# Estimates from a network trained on simulations

* BaAl2O(BO3)2 [R32, no. 155], Be on the B site, in the growth that favours it most: ML-r2SCAN with HSE06 band edges (remark: further charges may be stable) formation energy with Fermi level in mid gap 0.98 eV
* Ga7BO12 [P-1, no. 2], antisite Ga on the B sublattice, in the growth that favours it most: ML-r2SCAN with HSE06 band edges (remark: further charges may be stable) formation energy with Fermi level in mid gap 0.43 eV
* Sr2InSbO6 [I4/m], In vacancy, in the growth that favours it most: ML-r2SCAN with HSE06 band edges (remark: further charges may be stable) formation energy with Fermi level in mid gap 4.50 eV
* MgCd2ZnTe4 [I-4], Al on Mg's site, in the growth that favours it most: ML-r2SCAN+rVV10 with HSE06 band edges (remark: further charges may be stable) formation energy with Fermi level in mid gap -0.06 eV
* Ba3(BO3)P [P63/mmc], Y on O's site, in the growth that favours it most: ML-r2SCAN with HSE06 band edges (remark: further charges may be stable) formation energy with Fermi level in mid gap 3.78 eV
* AgBe2InTe4 [I-42m], Mg on In's site, in the growth that favours it most: ML-r2SCAN+rVV10 with HSE06 band edges (remark: further charges may be stable) formation energy with Fermi level in mid gap -0.13 eV
* LaTaO4 [P2_1/c, no. 14], Zn at an interstitial site: an ML model of the study of a defect (r2SCAN, against HSE06's band edges) (remark: further charges may be stable) defect's formation energy in mid-gap, under the growth that favours it 0.10 eV
* Sc2Ge2O7 [C2/m, no. 12], Mg on the Sc site, in the growth that favours it most: ML-r2SCAN with HSE06 band edges (remark: further charges may be stable) formation energy with Fermi level in mid gap 0.21 eV
* Sn3GeO8 [Immm, no. 71], Li on the Sn site: an ML model of the study of a defect (r2SCAN, against HSE06's band edges, with one trapped carrier's self-interaction removed) (remark: further charges may be stable) defect's formation energy in mid-gap, under the growth that favours it 4.26 eV
* ScAlN2 [P3m1, no. 156], N vacancy defect, in the growth that favours it most: ML-r2SCAN with HSE06 band edges (remark: further charges may be stable) formation energy with Fermi level in mid gap 0.38 eV
* ZrO2 [P2_1/c, no. 14], Cr on the Zr site: an ML model of the study of a defect (r2SCAN, against HSE06's band edges) (remark: further charges may be stable) defect's formation energy in mid-gap, under the growth that favours it 1.02 eV
* SrWO4 [I4_1/amd, no. 141], H at an interstitial site: an ML model of the study of a defect (r2SCAN, against HSE06's band edges) (remark: further charges may be stable) defect's formation energy in mid-gap, under the growth that favours it 0.97 eV